1. Ra2Cu2PuS5 (space group C2/m, No. 12): ML-HSE06 estimated electronic band gap 0.89 eV
2. Na4MgSi2Se6 (space group C2, No. 5): ML-HSE06 high-frequency dielectric constant 4.61